Machine-learning estimates (not simulated directly)

| crystal | symmetry | system | functional | remark | result |
|---|---|---|---|---|---|
| SrAgScSe2S | Cmcm | - | ML-r2SCAN+rVV10 | - | formation energy -1.67 eV atom⁻¹ |
| Sr2Cu3AlGe4(112) surface | P-4m2, No. 115 | - | ML-r2SCAN | - | workfunction 3.80 eV |
| amorphous Si81K19 oxide | - | - | ML-r2SCAN+rVV10 | a learned potential made the glass | E_form -2.91 eV atom⁻¹ |
| HfZr2Ni2Rh2As4 | Pm | - | ML-HSE06 | - | estimated band-gap energy 0.00 eV |
| CuZn(110) on top of ZrO2(−111) (baddeleyite type) | - | - | ML-r2SCAN+rVV10 | this method failed a lab check | interfacial work of separation 0.86 J/m^2 |
| Ta3B2(111) surface | P4/mbm, No. 127 | - | ML-PBEsol | - | workfunction 4.52 eV |
| amorphous Li50Si43Na7 oxide | - | - | ML-r2SCAN+rVV10 | a learned potential made the glass | modulus of elasticity 67 GPa |
| junction between InxAl1−xP (x = 0.875) and AlSb (substrate: GaAs(110)) | - | - | ML-HSE06+SOC | this method failed a lab check | conduction-band edge of the second layer above that of the first layer -0.13 eV |
| Nb0.64Na0.22W0.08Y0.06O2.04 glass | - | - | ML-r2SCAN | a learned potential made the glass | DC dielectric constant 17.7 |
| AcMg4Tl2 | P4_2/mnm, No. 136 | Va_Mg⁰ center, Mg-rich | ML-r2SCAN | - | E_form 0.74 eV |
| AlV2O4 | P4_122, No. 91 | Va_V center, in the growth that favours it most | ML-r2SCAN with HSE06 band edges | further charges may be stable | formation energy for EF in the middle of the band gap 1.16 eV |
| Nb0.88Ca0.12OxNy glass (N/(N+O) = 0.2) | - | - | ML-r2SCAN+rVV10 | a learned potential made the glass | mass density ρm 4.60 g/cm3 |
| indium monoselenide | P6_3/mmc, No. 194 | B_i center | an ML model of the study of a defect (r2SCAN+rVV10, against HSE06's band edges) | further charges may be stable | defect formation energy (DFE) with EF at the center of the band gap, under defect-favoring growth conditions 3.76 eV |
| ZrNi2Si2 contact on Si(111), with Te segregation | - | - | ML-r2SCAN with HSE06 band edges | this method failed a lab check | ΦBn 0.30 eV |
| Sb(0001) on top of Sr-terminated orthorhombic perovskite-structured SrZrO3(101) | - | - | ML-r2SCAN+rVV10 with HSE06 band edges | - | ΦBn 3.15 eV |
| junction between In0.3125Ga0.6875As0.5Sb0.5 and In0.25Al0.75As0.25Sb0.75 (substrate: InP(001)) | - | - | ML-HSE06+SOC | this method failed a lab check | valence-band edge of the first layer above that of the second layer 0.08 eV |
| amorphous Ge83Zn10Ba7 oxide | - | - | ML-r2SCAN+rVV10 | a learned potential made the glass | mass density ρm 4.17 g/cm3 |
| WTeO6 | P-1, No. 2 | Va_O⁰ center, O-rich | ML-r2SCAN | - | E_form 1.84 eV |
| junction between Al0.75Ga0.25As0.1875Sb0.8125 and In0.6875Ga0.3125As0.1875Sb0.8125 (substrate: GaSb(001)) | - | - | ML-HSE06+SOC | this method failed a lab check | conduction-band edge of the second layer above that of the first layer -0.79 eV |
| spinel AgIn5S8 | - | Sn_In center | ML-HSE06 | further charges may be stable | ε(+/0) − Ev 0.91 eV |
| Fe15IrO24 | R-3 | - | ML-GW (G₀W₀@HSE06) | - | estimated band-gap energy 1.76 eV |
| Sr0.72Te0.22Ta0.06O1.31 glass | - | - | ML-r2SCAN | a learned potential made the glass | E_form -2.64 eV atom⁻¹ |
| HgSO2F2 | Cmcm, No. 63 | - | ML-r2SCAN | - | bulk modulus 19.0 GPa |
| BiGa3O6 | P-1, No. 2 | Va_Bi center, in the growth that favours it most | ML-r2SCAN with HSE06 band edges | further charges may be stable | formation energy for EF in the middle of the band gap 2.47 eV |
| Ag4SnTe5 | Fm-3c, No. 226 | - | ML-r2SCAN+rVV10 | - | shear modulus of elasticity 16.5 GPa |
| Au2AlP3S12 | P-42m | (001) surface | ML-r2SCAN+rVV10 | - | ionisation energy 6.00 eV |
| Y4MgCu5 | P4/mmm, No. 123 | - | ML-r2SCAN | - | plasma frequency ωp 4.69 eV |
| Nb(110) on Sc-ended ScB2(0001) (aluminium diboride structure) | - | - | ML-r2SCAN+rVV10 | this method failed a lab check | interfacial work of separation 3.47 J/m^2 |
| WNiCu3 | C2/c, No. 15 | - | ML-r2SCAN | - | plasma frequency ωp 4.21 eV |
| S8Se92 glass | - | - | an ML model of a learned potential | - | ρ_mass 3.90 g/cm3 |
| Tm3AlO6 | R-3, No. 148 | H_i center | an ML model of the study of a defect (r2SCAN, against HSE06's band edges) | further charges may be stable | defect formation energy (DFE) with EF at the center of the band gap, under defect-favoring growth conditions 1.44 eV |
| Ra5I2O12 | R-3 | - | ML-r2SCAN | - | effective mass of electrons 0.50 m₀ |